Neural-network predictions for possibly hypothetical materials (not simulated directly):

We ran ML-r²SCAN+rVV10 on Co2SbAsSe2S (Pm) and found that its Debye temperature θD from the average phonon frequency is 366 K.

When PbWF5 (P-3m1, no. 164) is calculated with ML-r²SCAN+U, the Debye temperature θD from the average phonon frequency is 421 K.

When ZnGeF6 (R-3, no. 148) is calculated with ML-DFT-r2SCAN, the Debye temperature θD from the average phonon frequency is 606 K.

We ran ML-DFT-r2SCAN on Ho3MgAlS7 (P63, no. 173) and found that its Debye temperature θD from the average phonon frequency is 419 K.

When inverse spinel FeGa2O4 (Imma, no. 74) is calculated with ML-r²SCAN+U, the Debye temperature θD from the average phonon frequency is 697 K.

When Na6Zr2O7 (C2/c) is calculated with ML-DFT-r2SCAN, the Debye temperature θD from the average phonon frequency is 567 K.

We ran ML-r²SCAN+rVV10 on B7AlSb8 (F-43m, no. 216) and found that its Debye temperature θD from the average phonon frequency is 667 K.

We ran ML-r²SCAN+rVV10 on Ge8Se7S (P-1, no. 2) and found that its Debye temperature θD from the average phonon frequency is 269 K.

We ran ML-DFT-r2SCAN on Nb3Ir5 (Pbam, no. 55) and found that its Debye temperature θD from the average phonon frequency is 285 K.

We ran ML-DFT-r2SCAN on Mg2Te3O8 (C2/c, no. 15) and found that its Debye temperature θD from the average phonon frequency is 687 K.

When BaCaGe5Se5S2 (P-1, no. 2) is calculated with ML-r²SCAN+rVV10, the Debye temperature θD from the average phonon frequency is 282 K.

When Ba2ZnSe3 (Pnma, no. 62) is calculated with ML-DFT-r2SCAN, the Debye temperature θD from the average phonon frequency is 217 K.